Approximate values from a learned model (not first-principles results).

ML-r²SCAN run on Al3Au2AgSn2 in Fmmm finished: bulk modulus K = 87 GPa
ML-r2SCAN+rVV10 run on C21H30RbF6Bi in R3 finished: bulk modulus K = 11 GPa